# ML estimates for known or invented materials (not calculations)

formula; theory; remark; density [g/cm³]
amorphous Al42Fe36Si22 oxide; ML-r2SCAN+rVV10; a learned potential made the glass; 3.5
amorphous Ga0.7Ta0.3O1.332N0.312; ML-r2SCAN+rVV10; a learned potential made the glass; 6.4